{"formula": "I4/mmm SrGa4(112) contact on F-43m CdTe(110)", "xc": "ML-r2SCAN+rVV10 with HSE06 band edges", "remark": "this method failed a lab check", "n-type barrier height [eV]": 0.30}
{"formula": "I4/mmm MoSi2(001) contact on R-3m Bi2Se3(0001)", "xc": "ML-r2SCAN+rVV10 with HSE06 band edges", "remark": "this method failed a lab check", "n-type barrier height [eV]": -0.83}
{"formula": "I4/mmm NbGa3(001) contact on F-43m CdTe(110), lattice match 2", "xc": "ML-r2SCAN+rVV10 with HSE06 band edges", "remark": "this method failed a lab check", "n-type barrier height [eV]": 0.14}
{"formula": "Pm-3n Mo3Ge(100) contact on Pnma GeSe(001), lattice match 3", "xc": "ML-r2SCAN+rVV10 with HSE06 band edges", "remark": "this method failed a lab check", "n-type barrier height [eV]": 0.94}
{"formula": "P6_3/mmc Cd(0001) contact on Pmc2_1 AlInN2(110) [wurtzite (10-10)]", "xc": "ML-r2SCAN+rVV10 with HSE06 band edges", "remark": "this method failed a lab check", "n-type barrier height [eV]": 0.51}
{"formula": "Pm-3m MgAg(100) on P63mc AlN(10-10)", "xc": "ML-r2SCAN+rVV10 with HSE06 band edges", "remark": "this method failed a lab check", "n-type barrier height [eV]": 2.70}
{"formula": "Pbam Ti9Se2(010) contact on Fm-3m SrTe(100)", "xc": "ML-r2SCAN+rVV10 with HSE06 band edges", "remark": "this method failed a lab check", "n-type barrier height [eV]": 0.41}
{"formula": "P6_3/mmc Ti(0001) contact on P-3m1 BaMg2Sb2(0001)", "xc": "ML-r2SCAN+rVV10 with HSE06 band edges", "remark": "this method failed a lab check", "n-type barrier height [eV]": 0.14}